ML-HSE06 + spin-orbit coupling predicts that In0.5Ga0.5As0.8125P0.1875/Al0.125Ga0.875Sb on InP(001) (remark: this method failed a lab check) has a VBO (In0.5Ga0.5As0.8125P0.1875 − Al0.125Ga0.875Sb) of -0.8 eV.
ML-r2SCAN+rVV10 predicts that bilayer MnAs2F12 (remark: this method failed a lab check) has a reversible work of separation per unit interface area of 0.24 J/m².